CaHfO3/NaSbO3 on BiInO3(001) was studied in an ML model of a dielectric-dependent hybrid + SOC (remark: this method failed a lab check), where its electron barrier from the first layer into the second equals -4.04 eV.

GdYO3 (R-3) was studied in ML-r2SCAN and HSE06, where its static permittivity equals 15.9.

silicon nitride (0001) (α-silicon nitride structure) covered by lead(001) was studied in ML-r2SCAN+rVV10 with HSE06 band edges, where its electron barrier equals 3.96 eV.

Within ML-r2SCAN+rVV10 with HSE06 band edges, a film of niobium phosphide (101) on Sr4As2O(001) (remark: this method failed a lab check) is found to have an electron barrier of 0.51 eV.

Within ML-r2SCAN+rVV10, As7Ge5RbSb2 (P-1) is found to have a mean electron mass of 0.38 m_e.

The (110) surface plane of Ga4Pt (Im-3m) was studied in ML-DFT (r2SCAN), where its surface energy equals 0.89 J/m2.

BeIn2S3Se (P1) was studied in ML-r2SCAN+rVV10, where its estimated band gap equals 2.08 eV.

Within ML-r2SCAN+rVV10, the (100) surface of FeO(OH) (Pnma) is found to have an ionization energy of 6.17 eV.

Within ML-DFT (r2SCAN), B16In3Np4O48Sc9 (C2) is found to have a hole mass of 48 m_e.

Within ML-DFT (r2SCAN), CoMo5Zr3 (P3m1) is found to have a phonon-limited resistivity at 300 K of 40.5 μΩ cm.

Within ML-DFT (r2SCAN), MgO–Y2O3–SiO2–La2O3 glass (76.7 mol% MgO, 6.7 mol% Y2O3, 12.2 mol% SiO2, 4.4 mol% La2O3) (remark: a learned potential made the glass) is found to have an estimated gap with tail states of 3.79 eV.

Ge3O9RbTa (P-6c2) was studied in ML-DFT (r2SCAN) (remark: without LO-TO splitting), where its top optical phonon equals 999 cm-1.

O7Ta2Zr (C2/m) was studied in ML-DFT (r2SCAN) (remark: without LO-TO splitting), where its top optical phonon equals 937 cm-1.

Within ML-DFT (r2SCAN), Si0.78Sr0.22O0.89N0.59 glass (remark: a learned potential made the glass) is found to have an estimated gap with tail states of 3.33 eV.

the LaAl0.5Lu0.5O3/barium stannate heterojunction, (001) orientation, at the in-plane lattice constant of K0.5Ag0.5Nb0.75Sb0.25O3 was studied in an ML model of a dielectric-dependent hybrid + SOC (remark: this method failed a lab check), where its electron barrier from the first layer into the second equals -3.80 eV.

Within ML-r2SCAN+rVV10, In6IrSSe2 (P1) is found to have a bulk modulus of 41.9 GPa.

the MgCu2(100)/rhombohedral alumina(0001) interface, coincidence cell 2 was studied in ML-r2SCAN+rVV10 (remark: this method failed a lab check), where its work of separation equals 2.00 J/m².

Within ML-DFT (r2SCAN), the (001) surface plane of AgSe8Sn4 (C2/m) is found to have a surface energy of 0.16 J/m2.

Within ML-r2SCAN+rVV10, the (010) surface plane of Ba2NpS6Sc (P21/c) is found to have a surface energy of 0.72 J/m2.

AlSe5SmSn2 (Cmc21) was studied in ML-r2SCAN and r2SCAN+rVV10, where its static permittivity equals 31.7.

Within ML-r2SCAN+U, the (10-11) surface plane of B2Ba2NiO12Te2 (R-3) (from the bulk band edges) is found to have an ionization energy of 6.63 eV.

Sr migration by the vacancy mechanism in SrLa2O4 (C2/m) (charge: 2, path: the easiest) was studied in ML-r2SCAN+rVV10 on a learned potential's paths, where its migration barrier equals 0.90 eV.

Al2O3–MgO–SiO2 glass (42.9 mol% Al2O3, 38.6 mol% MgO, 18.6 mol% SiO2) was studied in ML-r2SCAN+rVV10 (remark: a learned potential made the glass), where its density equals 2.97 g/cm³.

C24H22N14Si40 glass (ρ = 2.221 g/cm³) was studied in ML-r2SCAN+rVV10 (remark: a learned potential made the glass), where its Young's modulus equals 140 GPa.

the barium orthoplumbate (001)/zinc telluride (100) heterointerface was studied in ML-r2SCAN+rVV10 with HSE06 band edges, where its valence offset (film less substrate) equals -2.20 eV.

Within ML-DFT (r2SCAN), a neutral Sr vacancy in Sr3Nb2O7 (Cmcm) (Sr-rich) is found to have a defect formation energy of 2.10 eV.

The (001) surface plane of Fe2O6Ra3 (I4/mmm) (from the bulk band edges) was studied in ML-r2SCAN+U, where its ionization energy equals 3.51 eV.

Within ML-r2SCAN+rVV10, BeLaO7Tm3 (Pc) is found to have an energy of formation of -3.74 eV/atom.

Within ML-hybrid DFT (HSE06), O on Sb's site in PtSiSb (Pbca) (remark: further charges may be stable) is found to have a transition level above valence band (0/-1) of 0.13 eV.

Within ML-r2SCAN+rVV10, the BaS3 bilayer (remark: this method failed a lab check) is found to have a work of separation of 0.320 J/m².

Within ML-hybrid DFT (HSE06), AgF6Sb (P42/mcm) is found to have an estimated band gap of 3.83 eV.

Within ML-r2SCAN with HSE06 band edges, the Ti_Nb defect in Nb2Pd3Se8 (Pbam) (remark: further charges may be stable) is found to have a transition level above valence band (0/-1) of 0.16 eV.